Estimated by a model fitted to DFT

estimated r2SCAN+rVV10 gives Hf(0001) in contact with MoN(0001) (remark: this method has passed no lab check, and failed one on pairs that react) an ideal work of separation of 5.37 J/m².

estimated r2SCAN+rVV10 gives SmSI(0001) covered by HgF2(110) an ideal work of separation of 0.28 J/m².

estimated r2SCAN+rVV10 predicts that Cu2SnTe3(010) covered by Nb3Ge(110) has an ideal work of separation of 3.1 J/m².

estimated r2SCAN+rVV10 gives ScB2(11-20) covered by Lu(10-11) an ideal work of separation of 3.58 J/m².

estimated r2SCAN+rVV10 gives Pm-3m BaSnO3(100) on Fm-3m CrN(100) an ideal work of separation of 3.3 J/m².

estimated r2SCAN+rVV10 gives MgO(100) covered by SnO(001) an ideal work of separation of 0.31 J/m².

estimated r2SCAN+rVV10 gives tetragonal ZrO2(001) covered by Sr3SnO(100) (remark: this method failed a lab check: work of separation) an ideal work of separation of 1.78 J/m².

estimated r2SCAN+rVV10 gives Si(111) covered by trigonal Pr2O3(01-11) an ideal work of separation of 1.95 J/m².

estimated r2SCAN+rVV10 predicts that TaIr3(111) covered by NbSe2(0001) has an ideal work of separation of 1.88 J/m².

estimated r2SCAN+rVV10 predicts that SeO2(100) covered by PtCoO2(0001) (remark: this method failed a lab check: work of separation) has an ideal work of separation of 2.48 J/m².

estimated r2SCAN+rVV10 predicts that P63/mmc CuS(0001) on Pnma NiSi(011) has an ideal work of separation of 1.79 J/m².

estimated r2SCAN+rVV10 predicts that YAlO3(110) covered by Ru(0001) (remark: this method failed a lab check: work of separation) has an ideal work of separation of 1.18 J/m².

estimated r2SCAN+rVV10 predicts that LiPb(11-20) covered by FeNi(101) has an ideal work of separation of 2.01 J/m².

estimated r2SCAN+rVV10 predicts that Cd(0001) in contact with 4H-structured SiC(10−10) (remark: this method failed its lab check) has an ideal work of separation of 1.75 J/m².

estimated r2SCAN+rVV10 predicts that Cmcm Ta3N5(001) on R-3m RbDyO2(10-14) has an ideal work of separation of 1.54 J/m².

estimated r2SCAN+rVV10 gives I4/mmm TiGa3(001) on Pm-3m Ti3AlN(100) an ideal work of separation of 2.86 J/m².

estimated r2SCAN+rVV10 predicts that TaRu(110) covered by Pt2B(0001) has an ideal work of separation of 4.65 J/m².

estimated r2SCAN+rVV10 gives CdGeAs2(100) covered by Au(100) (remark: this method failed a lab check: work of separation) an ideal work of separation of 1.51 J/m².

estimated r2SCAN+rVV10 predicts that C2/c NdNbO4(22-1) on Cmcm MgTi2O5(001) has an ideal work of separation of 1.43 J/m².

estimated r2SCAN+rVV10 predicts that Zr(0001) covered by CoSn(10-10) has an ideal work of separation of 3.6 J/m².

estimated r2SCAN+rVV10 predicts that InTe(111) covered by ZrSi2(001) has an ideal work of separation of 1.14 J/m².

estimated r2SCAN+rVV10 gives C2/m TaAs2(20-1) on I-42m Ag2BaGeS4(001) (remark: this method failed a lab check: work of separation) an ideal work of separation of 0.64 J/m².

estimated r2SCAN+rVV10 predicts that MgSc2S4(100) covered by Au(100) (remark: this method failed a lab check: work of separation) has an ideal work of separation of 0.91 J/m².

estimated r2SCAN+rVV10 predicts that I4/mcm Fe2B(101) on I41md NbAs(001) has an ideal work of separation of 4.51 J/m².

estimated r2SCAN+rVV10 gives HfTe2(0001) covered by YIr2(111) an ideal work of separation of 1.72 J/m².

estimated r2SCAN+rVV10 predicts that La3TaO7(110) covered by Gd2BiO2(101) (remark: this method failed a lab check: work of separation) has an ideal work of separation of 1.51 J/m².

estimated r2SCAN+rVV10 predicts that YScO3(100) covered by Ir2Si(001) (remark: this method failed a lab check: work of separation) has an ideal work of separation of 1.99 J/m².

estimated r2SCAN+rVV10 gives MgO2H2(0001) covered by Co2MnSi(111) (remark: this method failed a lab check: work of separation) an ideal work of separation of 0.66 J/m².

estimated r2SCAN+rVV10 gives Mn5Ge3(10-10) covered by TmAu(100) an ideal work of separation of 2.76 J/m².

estimated r2SCAN+rVV10 gives MoP(10-10) covered by SrTl(110) an ideal work of separation of 2.15 J/m².

estimated r2SCAN+rVV10 gives Pt6Si5(001) covered by Ti2Se(110) an ideal work of separation of 3.44 J/m².

estimated r2SCAN+rVV10 predicts that InS(101) covered by Ag(100) (remark: this method failed a lab check: work of separation) has an ideal work of separation of 1.02 J/m².